Neural-network predictions for real and hypothetical materials (not first-principles results).

Formula  Symmetry  Method  Index of refraction along c at a wavelength of 589 nm
cesium tetrathioantimonate (Cs3SbS4)  Pnma  ML-r2SCAN+rVV10 shifted to the HSE06 gap  2.05
YGeO  R-3m  ML-r2SCAN shifted to the HSE06 gap  3.52
Rb3Ce(PO4)2  P-42_1m  ML-r2SCAN+U shifted to the HSE06 gap  1.60
MgHfTeO6  P-31c  ML-r2SCAN+U shifted to the HSE06 gap  1.84
TbInF4  P3m1  ML-r2SCAN shifted to the HSE06 gap  1.84
Mg2MoO5  I4_1/amd  ML-r2SCAN+U shifted to the HSE06 gap  1.91
Ra2P2S6  P31m  ML-r2SCAN+rVV10 shifted to the HSE06 gap  2.25
CaLiLaSe3  Cmcm  ML-r2SCAN shifted to the HSE06 gap  2.57
KLaGeSe4  P2_1  ML-r2SCAN+rVV10 shifted to the HSE06 gap  2.55
La2HfSe5  Pnma  ML-r2SCAN shifted to the HSE06 gap  3.40
TlAg2AsS4  Cmm2  ML-r2SCAN shifted to the HSE06 gap  2.92
GeTa(AsO4)3  R3c  ML-r2SCAN shifted to the HSE06 gap  1.78